Surrogate-model predictions

| Compound | Case | Functional | Remark | Energy of the +1/0 transition above the valence band top [eV] |
|---|---|---|---|---|
| 4H-SiC | Sn substituting for C beside Al in place of one C atom | estimated HSE06 | shallow levels aren't counted | 1.36 |